Read every value below as a machine-learned estimate of what the stated method would give, not as a calculation or measurement. Some random noise has been added.

With the ML-r2SCAN functional, the bulk-to-interface segregation energy for a single Sc interstitial at the Ge(001) face beneath a layer of V5Si3 (relaxed from COD 1539602) (remark: an idealized interface) works out to -3.13 eV.
The ML-r2SCAN prediction for the segregation energy per atom (most stable interface position minus a position inside the semiconductor) of Ga on a host lattice site at the Si(001) face beneath a layer of amorphous Si0.9Ge0.1O2 (remark: an idealized interface; a learned potential made the glass) is -0.26 eV.
What does ML-r2SCAN give for the dopant segregation energy of a single Nb interstitial at the junction of MgIn and Si(001) (remark: an idealized interface)? -1.8 eV.
For the B_i defect where amorphous Hf0.6Mg0.4O1.6 meets Si(001) (remark: an idealized interface; a learned potential made the glass), the interfacial dopant segregation energy expected from ML-r2SCAN is -1.9 eV.
System: a single Be atom replacing Si at an interface site in the EuSi2/Si(110) stack (remark: an idealized interface); functional: ML-r2SCAN; interface segregation energy: about -2.3 eV.
The short answer is that the ML-r2SCAN interfacial segregation energy for interstitial Co at the NbSi2/SiGe(001) interface (remark: an idealized interface) is -3.3 eV.
Density functional theory with ML-r2SCAN puts the interface segregation energy (lowest-energy interface site minus semiconductor bulk site) for a substitutional Bi atom at the Pb (fcc)/SiGe(110) interface (remark: an idealized interface) at -1.98 eV.
The ML-r2SCAN result for the segregation energy (dopant energy at the best interface site minus that inside the semiconductor) of the Se_Ge substitutional defect where Li meets Ge(110) (remark: an idealized interface) is about -2.9 eV.
Based on ML-r2SCAN, the bulk-to-interface transfer energy (dopant energy at the best interface site minus that in the semiconductor) for S substituting for Si at the interface that Si(111) forms with V3Ge (remark: an idealized interface) is estimated at about -2.90 eV.
